According to ML-r2SCAN meta-GGA, Zr4RhGe (I422) has an interband ε2 (0.5 eV) of 105. According to ML-r2SCAN meta-GGA, SrHfZr3O9 (P-6c2, No. 188) has a strongest infrared line's intensity of 4416 km/mol. At the ML-r²SCAN+U level, BaCuEuF7 (I-4m2, No. 119) (at 300 K) shows a four phonon percent of heat carrying phonons scattering of 15. According to ML-r2SCAN meta-GGA, K4BeZnCl8 (Pna21, No. 33) has a Young's modulus of 21 GPa. According to ML-r²SCAN+rVV10, C8H20Cu3Nb2O14V4 (P-1) has a Debye temperature of the mean phonon frequency of 1769 K. According to ML-r²SCAN+rVV10 and r²SCAN, Ra5TeMo6Ru3Se16 (P21/c, No. 14) has a hole Frohlich coupling of 1.3. At the ML-r2SCAN meta-GGA level, the neutral selenium vacancy (V(Se)) in AgMg2AlSe4 (I-42m, No. 121) (Se-rich) shows a unrelaxed formation energy of 4.5 eV. According to ML-r2SCAN meta-GGA, La5Ga2Sn2 (Cmce, No. 64) has an interband ε2 (3 eV) of 10. At the ML-r²SCAN+rVV10 level, ordered Mg0.25Zn0.75S (I-42m, No. 121) shows a vibrational free energy (100 K) of 38 meV/atom. At the ML-r²SCAN+U+rVV10 level, Ni(OH)Br (R3m) shows an electron mass (in the ab plane) of 4 m_e. At the ML-r2SCAN meta-GGA level, NaAuGa2O4 (P-6m2, No. 187) shows a vibrational free energy (600 K) of -56 meV/atom. At the ML-r2SCAN meta-GGA level, Rh21Sn2B6 (Fm-3m, No. 225) shows an elastic constant (C11) of 365 GPa.